crystal & symmetry & case & functional & formation energy [eV] \\
\hline
Ag2IrNaO6 & Fm-3m & neutral O monovacancy, O-rich & ML-DFT-r2SCAN & 0.35 \\
CdIn4Sb4Se & R3m & neutral Se monovacancy, Se-rich & ML-r²SCAN+rVV10 & 2.93 \\
Ca3GaRu5Si3V2 & P4/nmm & neutral Si monovacancy, Si-rich & ML-DFT-r2SCAN & 4.14 \\
Cr2Cu3MgO8 & R-3m & neutral O monovacancy, O-rich & ML-r²SCAN+U & 2.84 \\
HgIn2O4 & Fd-3m & neutral O monovacancy, O-rich & ML-DFT-HSE06 & 2.42 \\
K14FeNiPt21Se32 & Fddd & neutral Se vacancy, Se-rich & ML-r²SCAN+rVV10 & 2.44 \\
N7Nb12Zr & R-3 & neutral Nb monovacancy, Nb-rich & ML-DFT-r2SCAN & 2.40 \\
AgS6Ti3 & P-31m & neutral Ti monovacancy, Ti-rich & ML-DFT-r2SCAN & 4.84 \\
GdSn2Te12Ti & P212121 & neutral Te monovacancy, Te-rich & ML-r²SCAN+rVV10 & 0.71 \\
AgInSeS & Cc & neutral Se vacancy, Se-rich & ML-r²SCAN+rVV10 & 2.12 \\
Ce8Co3OsSe4 & R-3m & neutral Se monovacancy, Se-rich & ML-r²SCAN+rVV10 & 4.65 \\
In3Nb15Pd2Ti4 & P31m & neutral Ti monovacancy, Ti-rich & ML-DFT-r2SCAN & 2.32 \\
Ca6Ge2NO & Fm-3m & neutral O monovacancy, O-rich & ML-DFT-r2SCAN & 6.80 \\
Ba2Zn3AgGe4 & P-4m2 & neutral Ag vacancy, Ag-rich & ML-DFT-r2SCAN & 0.75 \\
C22H36N4O8 & P-1 & neutral O vacancy, O-rich & ML-DFT-r2SCAN & 2.60 \\
CuMgP & Pnma & neutral P monovacancy, P-rich & ML-DFT-r2SCAN & 2.87 \\
O6PdV2 & P-31m & neutral O monovacancy, O-rich & ML-DFT-r2SCAN & 2.36 \\
C12H8N2O4Se & C2/c & neutral Se vacancy, Se-rich & ML-r²SCAN+rVV10 & 1.20 \\
Ba6N2Si5 & Pmmn & neutral N monovacancy, N-rich & ML-DFT-r2SCAN & 2.05 \\
α″-Fe8N & - & neutral Fe monovacancy, Fe-rich & ML-DFT-r2SCAN & 1.42 \\
In2Ge2O7 & C2/m & neutral O vacancy, O-rich & ML-DFT-r2SCAN & 3.28 \\
MgNiSn & F-43m & neutral Sn monovacancy, Sn-rich & ML-DFT-r2SCAN & 2.77 \\
Cu7Pb12Pd2 & P-3 & neutral Pb monovacancy, Pb-rich & ML-DFT-r2SCAN & 0.69 \\
La2O7Os2 & Fd-3m & neutral O monovacancy, O-rich & ML-DFT-r2SCAN & 4.24 \\
C8H14S4 & P-1 & neutral S monovacancy, S-rich & ML-r²SCAN+rVV10 & 0.82 \\
Mo3O12Rb2Se & P31c & neutral Mo monovacancy, Mo-rich & ML-DFT-r2SCAN & 10.69 \\
ordered Hf0.0625Ti0.9375S2 & R-3m & neutral S monovacancy, S-rich & ML-DFT-r2SCAN & 1.28 \\
Mo7Th4Zn6 & Im-3m & neutral Mo monovacancy, Mo-rich & ML-r²SCAN+rVV10 & 1.56 \\
Be8N6Sr & C2/m & neutral N monovacancy, N-rich & ML-DFT-r2SCAN & 5.14 \\
germanium monoselenide & Fm-3m & neutral Se monovacancy, Se-rich & ML-r²SCAN+rVV10 & 2.15 \\
GeMgO6Pr2 & P21/c & neutral O monovacancy, O-rich & ML-DFT-r2SCAN & 5.68 \\
C9H16N2O7S & P21 & neutral N monovacancy, N-rich & ML-DFT-r2SCAN & 2.37 \\